Surrogate-model predictions

| Formula | Space group | Case | Functional | Remark | Result |
|---|---|---|---|---|---|
| monoclinic hafnium(IV) oxide | - | Ag_Hf-Te_O pair | estimated HSE06 | shallow levels aren't counted | ε(3+/+) − Ev 1.49 eV |
| 4H-SiC | P63mc | Au on Si's site next to Mg on Si's site | ML-HSE06 | shallow levels aren't counted | ε(+/0) − Ev 0.22 eV |
| α-Al2O3 | R-3c | Nb on Al's site next to interstitial Cu | ML-HSE06 | shallow levels aren't counted | acceptor ionization energy (0/−) 6.96 eV |
| rutile GeO2 | P42/mnm | F on O's site next to interstitial N | ML-predicted HSE06 | shallow levels aren't counted | ε(3+/2+) − Ev 0.64 eV |
| hexagonal lanthanum sesquioxide | P3̄m1, trigonal | Cl_O-S_O pair | ML-estimated HSE06 | shallow levels aren't counted | ε(5+/3+) − Ev 1.36 eV |
| zinc-blende ZnS | F-43m | Ga on S's site next to Sc on Zn's site | ML-estimated HSE06 | shallow levels aren't counted | ε(+/0) − Ev 1.12 eV |
| monoclinic zirconium(IV) oxide | P2₁/c, monoclinic | N_O-W_Zr pair | estimated HSE06 | shallow levels aren't counted | ε(+/0) − Ev 3.46 eV |
| wurtzite aluminium nitride | - | Fe_Al-Sc_Al pair | surrogate HSE06 | shallow levels aren't counted | acceptor ionization energy (0/−) 3.29 eV |